Estimates for ideal, clean interfaces

| Compound | Functional | Remark | Work of separation [J/m²] |
|---|---|---|---|
| P-6m2 MoP(10-10) on Pm-3m NdCd(111) | ML-r2SCAN+rVV10 | - | 2.52 |
| Ni (111)/MgSiN<sub>2</sub> (100) interface | ML-r2SCAN+rVV10 | this method failed its lab check | 2.39 |